Surrogate-model predictions

| crystal | method | remark | work of separation W_sep [J/m²] |
|---|---|---|---|
| tetragonal SnO (001) deposited on cubic AlP (110) | estimated r2SCAN+rVV10 | - | 0.5 |
| cubic Fe (110) deposited on hexagonal Re (10-11) | estimated r2SCAN+rVV10 | - | 5.3 |
| rhombohedral Sb (01-15) deposited on face-centered cubic Au (110) | estimated r2SCAN+rVV10 | - | 1.3 |
| cubic HfRu (110) deposited on rhombohedral LaAlO3 (01-12) | estimated r2SCAN+rVV10 | this method failed a lab check: work of separation | 1.8 |
| orthorhombic PtGe2 (101) deposited on orthorhombic GeSe (100) | estimated r2SCAN+rVV10 | this method failed a lab check: work of separation | 0.7 |
| tetragonal NbP (001) deposited on monoclinic TaAs2 (20-1) | estimated r2SCAN+rVV10 | - | 3.6 |
| orthorhombic Ru4Si3 (001) deposited on hexagonal CdS (10-10) | estimated r2SCAN+rVV10 | this method failed a lab check: work of separation | 1.3 |
| cubic YH2 (111) deposited on bct In (110) | estimated r2SCAN+rVV10 | - | 1.4 |
| cubic Laves phase YRh2 (111) deposited on cubic Sc3InN (110) | estimated r2SCAN+rVV10 | - | 3.4 |
| Cu3Au-type NbIr3 (110) deposited on cubic MgAg (110) | estimated r2SCAN+rVV10 | - | 3.8 |
| Fm-3m Ni(110) on Fd-3m CoCr2O4(110) | estimated r2SCAN+rVV10 | this method failed a lab check: work of separation | 1.6 |
| I-42d MgSiAs2(110) on I41/amd Mg2NF(101) | estimated r2SCAN+rVV10 | - | 1.3 |
| I4/mmm Gd2BiO2(001) on P6/mmm YGa2(10-11) | estimated r2SCAN+rVV10 | - | 1.9 |
| orthorhombic LaScO3 (100) deposited on orthorhombic LaLuO3 (100) | estimated r2SCAN+rVV10 | - | 2.8 |
| RuAl(110) on ZrSi(111) (FeB structure) | estimated r2SCAN+rVV10 | this method has passed no lab check, and failed one on pairs that react | 3.6 |
| orthorhombic Ca3GeO (110) deposited on orthorhombic Ca2SnO4 (010) | estimated r2SCAN+rVV10 | - | 2 |
| P21/c MoO2(10-1) on P-62m Pd2Ge(11-21) | estimated r2SCAN+rVV10 | - | 1.3 |
| cubic TaIr3 (111) deposited on C54 RuAl2 (101) | estimated r2SCAN+rVV10 | this method failed a lab check: work of separation | 5 |
| InSe (0001) [P6_3/mmc] deposited on monoclinic YTaO4 (010) | estimated r2SCAN+rVV10 | - | 0.3 |
| P-3m1 TiS2(0001) on P42/mnm MgF2(100) | estimated r2SCAN+rVV10 | - | 0.2 |
| body-centered cubic Ta (110) deposited on tetragonal Fe2B (101) | estimated r2SCAN+rVV10 | - | 4.7 |
| hexagonal Ti2AlC (0001) deposited on cubic YPd3 (100) | estimated r2SCAN+rVV10 | - | 4.6 |
| P63/mmc RhTe(10-10) on Pnma GeS(100) | estimated r2SCAN+rVV10 | this method failed a lab check: work of separation | 0.3 |
| cubic CsAu (110) deposited on rhombohedral TlBiS2 (10-14) | estimated r2SCAN+rVV10 | - | 0.5 |
| cubic HfPdSn (100) deposited on cubic perovskite RbCaF3 (100) | estimated r2SCAN+rVV10 | - | 0.9 |
| monoclinic Pd7Se2 (001) deposited on trigonal SiTe2 (01-11) | estimated r2SCAN+rVV10 | - | 1.6 |
| trigonal Co2AlSi2 (0001) deposited on β-Co (111) | estimated r2SCAN+rVV10 | - | 3.8 |
| orthorhombic RuSb2 (010) deposited on ilmenite-type CaSnO3 (01-12) | estimated r2SCAN+rVV10 | - | 0.8 |
| trigonal SiTe2 (01-11) deposited on TiAl3-type NbGa3 (001) | estimated r2SCAN+rVV10 | - | 1.6 |
| orthorhombic HfSi (110) deposited on rhombohedral Ti5Al2C3 (0001) | estimated r2SCAN+rVV10 | - | 3.5 |
| cubic HoTl (110) deposited on tetragonal CuMnAs (001) | estimated r2SCAN+rVV10 | - | 2.7 |
| zircon-type ZrSiO4 (100) deposited on tetragonal TbPO4 (100) | estimated r2SCAN+rVV10 | - | 2.1 |